Rough figures, taken from calculations and perturbed at random

[approximate HSE06] wurtzite AlN (space group P63mc), Hf on Al's site next to Y on Al's site: binding energy (positive if they attract) (Hf_Al(0) + Y_Al(0) → Hf_Al–Y_Al(0)) = 0.14 eV
[approximate HSE06] InP, nitrogen-sulfur pair (N_P–S_P): binding energy (positive if they attract) (Fermi level at the valence band's top) = 0.39 eV
[approximate HSE06] GaN, oxygen-hydrogen pair (O_N–Hᵢ): binding energy (positive if they attract) (O_N(+1) + H_i(-1) → O_N–H_i(0)) = 0.89 eV
[approximate HSE06] hafnon (HfSiO₄), lanthanum-phosphorus pair (La_Hf–P_Si) (remark: La_Hf–P_Si(-4) has rearranged away from the named sites; some electrons of La_Hf–P_Si(-4) may be the host's own; La_Hf–P_Si(-4) may not be converged; some electrons of P_Si(-3) may be the host's own): binding energy (positive if they attract) (La_Hf(-1) + P_Si(-3) → La_Hf–P_Si(-4)) = -0.35 eV
[approximate HSE06] beta-Ga2O3 (space group C2/m), Sn on Ga's site next to a vacancy of Ga (remark: Sn_Ga–v_Ga can rearrange into a lower defect; v_Ga can rearrange into a lower defect): binding energy (positive if they attract) (Sn_Ga(+1) + v_Ga(-1) → Sn_Ga–v_Ga(0)) = 0.54 eV
[approximate HSE06] 4H-SiC, oxygen-oxygen pair (O_C–O_C): binding energy (positive if they attract) (Fermi level at mid-gap) = 0.09 eV
[approximate HSE06] monoclinic ordered Hf₀.₅Zr₀.₅O₂ (space group No. 7), aluminum-tungsten pair (Al_Hf–W_Hf), alloy in an ordered configuration (remark: some electrons of Al_Hf–W_Hf(-4) may be the host's own; Al_Hf–W_Hf(-4) may not be converged; some electrons of W_Hf(-3) may be the host's own): binding energy (positive if they attract) (Al_Hf(-1) + W_Hf(-3) → Al_Hf–W_Hf(-4)) = -0.03 eV
[approximate HSE06] monoclinic HfO₂ (space group No. 14), scandium-scandium pair (Sc_Hf–Sc_Hf): binding energy (positive if they attract) (between neutral defects) = 1.08 eV
[approximate HSE06] theta-Al₂O₃, nitrogen-hydrogen pair (N_O–Hᵢ): binding energy (positive if they attract) (Fermi level at the conduction band's bottom) = -0.76 eV
[approximate HSE06] MgO, scandium-titanium pair (Sc_Mg–Ti_Mg): binding energy (positive if they attract) (between neutral defects) = 1.04 eV
[approximate HSE06] β-Si₃N₄, hafnium-phosphorus pair (Hf_Si–P_Si) (remark: some electrons of Hf_Si–P_Si(-5) may be the host's own; Hf_Si–P_Si(-5) may not be converged; some electrons of Hf_Si(-2) may be the host's own; some electrons of P_Si(-3) may be the host's own): binding energy (positive if they attract) (Hf_Si(-2) + P_Si(-3) → Hf_Si–P_Si(-5)) = 0.6 eV
[approximate HSE06] tetragonal SrTiO₃ (space group No. 140), lanthanum-scandium pair (La_Sr–Sc_Ti) (remark: sensitive to the host's soft mode; the perfect host can distort, which the reference lacks): binding energy (positive if they attract) (between neutral defects) = 3.23 eV
[approximate HSE06] hexagonal La2O3 (space group P-3m1), Si on La's site next to a vacancy of O: binding energy (positive if they attract) (Si_La(+1) + v_O(+1) → Si_La–v_O(+2)) = 0.35 eV
[approximate HSE06] α-quartz SiO₂, sulfur-sodium pair (S_O–Naᵢ): binding energy (positive if they attract) (S_O(0) + Na_i(0) → S_O–Na_i(0)) = 0.27 eV
[approximate HSE06] Ge, arsenic-indium pair (As_Ge–In_Ge): binding energy (positive if they attract) (As_Ge(+1) + In_Ge(-1) → As_Ge–In_Ge(0)) = 0.73 eV
[approximate HSE06] rhombohedral LaAlO₃, magnesium-hydrogen pair (Mg_Al–Hᵢ): binding energy (positive if they attract) (Mg_Al(-1) + H_i(-1) → Mg_Al–H_i(-2)) = 0.4 eV
[approximate HSE06] GaAs, gallium-indium pair (Ga_As–In_Ga): binding energy (positive if they attract) (Ga_As(0) + In_Ga(0) → Ga_As–In_Ga(0)) = 0.05 eV
[approximate HSE06] cubic diamond (C), magnesium-vacancy complex (Mg_C–V_C): binding energy (positive if they attract) (between neutral defects) = 8.54 eV
[approximate HSE06] cubic Sc₂O₃, silicon-zirconium pair (Si_Sc–Zr_Sc): binding energy (positive if they attract) (Si_Sc(+1) + Zr_Sc(+1) → Si_Sc–Zr_Sc(+2)) = 0.02 eV
[approximate HSE06] bixbyite In₂O₃, nitrogen-zirconium pair (N_O–Zr_In): binding energy (positive if they attract) (Fermi level at the conduction band's bottom) = 0.27 eV
[approximate HSE06] zinc-blende ZnS (space group No. 216), sodium-hydrogen pair (Na_Zn–Hᵢ): binding energy (positive if they attract) (between neutral defects) = 3.22 eV
[approximate HSE06] BN (space group F-43m), Si on B's site next to a vacancy of B (remark: v_B(-3) may not be converged): binding energy (positive if they attract) (Si_B(+1) + v_B(-3) → Si_B–v_B(-2)) = 2.31 eV
[approximate HSE06] alpha-SnO (space group P4/nmm), F on O's site next to a vacancy of Sn: binding energy (positive if they attract) (Fermi level at mid-gap) = 0.87 eV
[approximate HSE06] Cu2O (space group Pn-3m), Cl on O's site next to Na on Cu's site: binding energy (positive if they attract) (Fermi level at mid-gap) = 0.24 eV